| Crystal | Space group | Functional | Estimated least direct gap [eV] |
|---|---|---|---|
| orthorhombic Cd6Mn5OS15 | C2221, orthorhombic | ML-DFT-r2SCAN | 0.39 |
| Al4InHg2As9 | C2 | ML-r2SCAN+rVV10 | 1.19 |
| cubic PoSiF6 | Fm-3m, cubic | ML-r2SCAN+U | 3.55 |
| orthorhombic HgCd2BeTe4 | Pmc21, orthorhombic | ML-r2SCAN+rVV10 | 1.17 |
| rhombohedral ZnB4As4Se | R3m, rhombohedral | ML-GW (G0W0@r2SCAN) | 2.96 |
| monoclinic BaTa3Nb3O16 | Cm, monoclinic | ML-DFT-HSE06 | 4.14 |
| Al6C3SeS2 | R-3m | ML-r2SCAN+D4 | 1.83 |
| orthorhombic CaV2Te2S10 | Immm, orthorhombic | ML-DFT-HSE06 | 1.39 |
| Cs2Mg3GeP4 | P-1 | ML-DFT-r2SCAN | 1.31 |
| Y4Sc2Se3S6 | Immm | ML-rev-vdW-DF2 | 1.37 |
| triclinic NaNbO3 | P-1, triclinic | ML-DFT-r2SCAN | 4.26 |
| triclinic AgMg(SeO4)F | P-1, triclinic | ML-DFT-HSE06 | 3.84 |